Read every value below as a machine-learned estimate of what the stated method would give, not as a calculation or measurement. Some random noise has been added.

For the Pd(111)/polar orthorhombic hafnia-structured HfO<sub>2</sub>(110) interface with 4.1 H atoms per square nanometre (remark: this method failed a lab check: a work of adhesion's change between two substrates), we find the estimated r²SCAN+rVV10 separation energy per unit area (after relaxation, impurity kept on the side that minimizes the energy) to be 1.5 J/m2.
What does estimated r²SCAN+rVV10 give for the relaxed interfacial work of separation of TiSi(210) coated with In(101), with 6.2 atoms of S per square nanometre at the boundary (remark: this method has passed no lab check, and failed one on pairs that react)? 0.6 J/m2.
Next is the Bi(0001)/MoSi<sub>2</sub>(110) junction incorporating B at 8.1 atoms per nm² (remark: this method has passed no lab check, and failed one on pairs that react), where estimated r²SCAN+rVV10 puts the relaxed work of separation at about 0.8 J/m2.
The estimated r2SCAN relaxed work of separation (cost per unit area of detaching the film, with the impurity on the more favourable face) for an overlayer of Pd(001) on baddeleyite-structured HfO<sub>2</sub>(111) with 5.1e14 F atoms per square centimetre at the buried interface (remark: not checked against measurements) is 1.2 J/m2.
If estimated r2SCAN is used for Zr-terminated ZrB<sub>2</sub>(0001) coated with Sr(001), with Cl at 1.50 monolayer coverage at the boundary (remark: not checked against measurements), the resulting interfacial work of separation is 0.5 J/m2.
[estimated r²SCAN+rVV10] The relaxed separation energy per unit area for a layer of Cu(111) on a substrate of B-terminated Mo<sub>2</sub>B(001) with Cl at 12.3 atoms per nm² sandwiched between them (remark: this method has passed no lab check, and failed one on pairs that react) is 1.7 J/m2.
For Ag(001) on Ti<sub>2</sub>N(101) with Ti at 0.70 monolayer coverage between them (remark: not checked against measurements), estimated r2SCAN gives the work of separation after relaxation as 3.0 J/m2.
Here the relaxed adhesion energy (work per area to split the interface, minimized over which surface keeps the impurity) for the Ag(001)/α-cristobalite-structured SiO<sub>2</sub>(111) boundary decorated with S impurities at 3.8e14 cm⁻² (remark: this method failed a lab check: a work of adhesion's change between two substrates) is given by estimated r²SCAN+rVV10 as 0.8 J/m2.
What does estimated r²SCAN+rVV10 give for the work of separation of the Os(0001)/MoN(0001) interface after the addition of 9.4 S atoms per square nanometre (remark: this method has passed no lab check, and failed one on pairs that react)? 1.8 J/m2.
Here the interfacial work of separation (both surfaces relaxed, impurity retained by the one that binds it more strongly) for In(101) on Mo-terminated Mo<sub>2</sub>B(001) with 8.2 N atoms per square nanometre trapped beneath the film (remark: this method has passed no lab check, and failed one on pairs that react) is given by estimated r²SCAN+rVV10 as about 1.35 J/m2.
The estimated r²SCAN+rVV10 functional places the separation energy per unit area (after relaxation, impurity kept on the side that minimizes the energy) for the Pd(001)/C-terminated WC(0001) interface after the addition of F at an areal density of 2.3 nm^-2 (remark: this method has passed no lab check, and failed one on pairs that react) at 3.7 J/m2.
Question: For the Au(001)/rutile-structured GeO<sub>2</sub>(100) interface with 7.9e14 atoms/cm² of Cl (remark: this method failed a lab check: a work of adhesion's change between two substrates), what is the relaxed work of separation (impurity left on the energetically preferred surface) in estimated r²SCAN+rVV10? Answer: about 0.4 J/m2.
In estimated r²SCAN+rVV10, the relaxed separation work (lower of the values for leaving the impurity on the film or on the substrate) associated with the Fe(110)/Pt-terminated PtCoO<sub>2</sub>(0001) stack with a sheet density of 2.9e14 C atoms per cm² between the layers (remark: this method has passed no lab check, and failed one on pairs that react) is 5.41 J/m2.
Within estimated r2SCAN, the relaxed separation work for the Ni(111)-on-RuO<sub>2</sub>(110) interface carrying O at an areal density of 8.9 nm^-2 (remark: not checked against measurements) comes to about 0.8 J/m2.
Applied to an overlayer of Re(0001) on Ta-terminated Ta<sub>2</sub>B(001) with a sheet density of 1.3e15 Cl atoms per cm² at the buried interface (remark: not checked against measurements), estimated r2SCAN gives the work of separation after relaxation as about 0.92 J/m2.
